Surrogate-model predictions

Pb(001) on Ta-ended Ta2AlC(0001) (211 MAX structure) / surrogate r2SCAN+rVV10 (remark: this method has passed no lab check, and failed one on pairs that react) / work of separation: 2.6 J m-2
rhombohedral Sb2TeSe2(0001)/rhombohedral NaScO2(0001) interface / surrogate r2SCAN+rVV10 / work of separation: 0.4 J m-2
NaCl-type InTe(111)/cubic Nb3Ge(100) interface / surrogate r2SCAN+rVV10 / work of separation: 2.4 J m-2
fcc Cu(100)/monoclinic MnPS3(001) interface / surrogate r2SCAN+rVV10 (remark: this method failed a lab check: work of separation) / work of separation: 0.8 J m-2
Fm-3m VN(100) on P63/mmc PdTe(0001) / surrogate r2SCAN+rVV10 / work of separation: 1.5 J m-2
P-3m1 PdTe2(0001) on P21/c Co2Al9(101) / surrogate r2SCAN+rVV10 / work of separation: 1.7 J m-2
hexagonal Mo2GaC(0001)/tetragonal Zr5Te4(110) interface / surrogate r2SCAN+rVV10 / work of separation: 2.6 J m-2
cubic ZrMo2(110)/monoclinic ScTaO4(110) interface / surrogate r2SCAN+rVV10 (remark: this method failed a lab check: work of separation) / work of separation: 2.5 J m-2